Rough figures, taken from calculations and perturbed at random

Compound, Symmetry, Case, Theory, Binding energy (positive if they attract) (between neutral defects) [eV]
HfO2, Pca21, nearest-neighbor pair of a missing O atom and Sc in place of one Hf atom, approximate HSE06, 3.54